Calculated results with some random noise added

approximate HSE06 run on bixbyite Sc2O3, Sc vacancy beside substitutional F on the O sublattice (remark: the host may rearrange around F_O–v_Sc(+2); the host may rearrange around F_O–v_Sc(+1)) finished: transition level above valence band (+2/+1) = 0.67 eV
approximate r2SCAN run on GaN, In interstitial, q = +1, wurtzite (remark: In r2SCAN a form with the displaced host atom further from the guest, or the host further rearranged, lies up to 0.2 eV below the lowest compact form) finished: diffusion barrier (within the (0 0 1) plane) = 1.31 eV
approximate HSE06 run on wurtzite ZnO, nearest-neighbour pair of Li at an interstitial site and Li substituting for Zn (remark: Li_Zn probably holds its hole too weakly here) finished: binding energy for Li_Zn(-1) + Li_i(+1) → Li_Zn–Li_i(0) = 0.86 eV
approximate r2SCAN run on HfO2, H in interstitial configuration carrying total charge +1, monoclinic finished: energy barrier for diffusion (excluding formation) (within the (1 0 0) plane) = 0.82 eV
approximate HSE06 run on 2H-MoS2 (P63/mmc), P on S's site next to Ta on Mo's site finished: -1/-2 thermodynamic level (from VBM) = 0.51 eV
approximate HSE06 run on InP, La(In) diffusing via V(In) in the -3 charge state, zinc-blende (remark: The r2SCAN search in 216 sites also met a path whose top is at only about 1.9 eV) finished: hopping barrier for long-range diffusion (in all three dimensions) = 2.07 eV
approximate HSE06 run on diamond-cubic Ge, Sb occupying one Ge site paired with one N atom in place of a host Ge atom at nearest-neighbour distance finished: neutral binding energy = 0.89 eV
approximate HSE06 run on SnO2 (P42/mnm), interstitial Co diffusion, rutile, charge +3 (remark: At the highest saddle the closed shell isn't the lowest electronic state; If the spin changes on the way, to 2 unpaired electrons, the barrier in r2SCAN could be as low as 1.11 eV; If the spin changes on the way, to 2 unpaired electrons, the barrier in HSE06 could be as low as 0.92 eV; If the spin changes on the way, to 4 unpaired electrons, the barrier in r2SCAN in the smaller cell could be as low as 1.18 eV) finished: migration enthalpy (along [0 0 1]) = 2.23 eV
approximate HSE06 run on α-Al2O3, C on O's site next to Hf on Al's site (remark: C_O–Hf_Al(+5) may not be converged; the host may rearrange around C_O–Hf_Al(+5); C_O(+4) may not be converged) finished: association energy for C_O(+4) + Hf_Al(+1) → C_O–Hf_Al(+5) = -1.62 eV
approximate HSE06 run on 4H-SiC, Ti on the Si site next to a N atom at an interstitial site (remark: Ti_Si–N_i can rearrange into a lower defect; N_i can rearrange into a lower defect) finished: fixed-charge binding energy (q = +2) = 0.79 eV
approximate HSE06 run on InGaZnO4 (P2/m), magnesium atom occupying a zinc site paired with a V_In vacancy, an ordered alloy (remark: Mg_Zn–v_In(-3) can rearrange into a lower defect; Mg_Zn–v_In can rearrange into a lower defect) finished: Fermi-level-dependent binding energy at the conduction band's bottom = 0.38 eV
approximate HSE06 run on bixbyite Y2O3, first-neighbour pair formed by Zr at a site normally held by Y and a vacancy on the O sublattice (remark: at or just beyond a band edge in HSE06) finished: -2/-3 thermodynamic level (from VBM) = 5.56 eV
approximate HSE06 run on rhombohedral LaAlO3 (R-3c), complex of N at an O site and a La vacancy finished: binding energy evaluated at the valence band's top = 3.18 eV
approximate r2SCAN run on MgO, Au interstitial in charge state +1, rock-salt finished: migration barrier (in all three dimensions) = 0.37 eV
approximate HSE06 run on β-Si3N4, C on Si's site next to a vacancy of N (remark: C_Si–v_N can rearrange into a lower defect) finished: binding energy (attraction positive) for C_Si(0) + v_N(0) → C_Si–v_N(0) = 2.58 eV
approximate HSE06 run on YF3, +2 state of mobile interstitial Cu, orthorhombic, unpaired electrons: 1 finished: diffusion barrier (along [0 1 0]) = 2.07 eV
approximate HSE06 run on monoclinic ZrO2, Hf atom occupying a Zr site next to La on the Zr site finished: 0/-1 charge-state transition energy above the VBM = 0.74 eV
approximate HSE06 run on zinc-blende GaP, interstitial Ru in the +2 charge state (remark: At the highest saddle the closed shell isn't the lowest electronic state; If the spin changes on the way, to 2 unpaired electrons, the barrier in r2SCAN in the smaller cell could be as low as 1.57 eV) finished: migration barrier (in all three dimensions) = 1.86 eV
approximate r2SCAN run on ZnTe, Cl_i^+1, zinc-blende (remark: The final single points moved r2SCAN's barrier by -0.15 eV, so it depends on the k-points, or on which electronic state a run finds) finished: migration enthalpy (in all three dimensions) = 0.6 eV
approximate HSE06 run on diamond cubic Si (Fd-3m), C in place of one Si atom paired with a vacancy on the Si site finished: position of the -1/-2 level above the VBM = 1.36 eV
approximate HSE06 run on SiGe, ordered as zinc blende (the real alloy is random), As_Si-V_Ge complex (remark: As_Si–v_Ge(0) can rearrange into a lower defect; As_Si–v_Ge(-1) can rearrange into a lower defect) finished: transition level above valence band (0/-1) = 0.61 eV
approximate r2SCAN run on W (Im-3m), interstitial B diffusion, bcc finished: rate-limiting migration barrier (in all three dimensions) = 1.73 eV
approximate HSE06 run on zinc-blende GaAs, complex of substitutional Cu on the Ga site and a single Te atom replacing As at nearest-neighbour separation finished: stabilization energy of the pair in Cu_Ga(-1) + Te_As(+1) → Cu_Ga–Te_As(0) = 0.7 eV
approximate r2SCAN run on C, Sn interstitial [0], diamond-cubic, unpaired electrons: 2 (remark: If the spin changes on the way, to 0 unpaired electrons, the barrier in r2SCAN could be as low as 5.76 eV; If the spin changes on the way, to 0 unpaired electrons, the barrier in HSE06 could be as low as 5.79 eV; In r2SCAN, in the smaller cell, this record's own spin lies at only 5.92 eV at the highest saddle of the path with 0 unpaired electrons) finished: long-range migration barrier (in all three dimensions) = 7.19 eV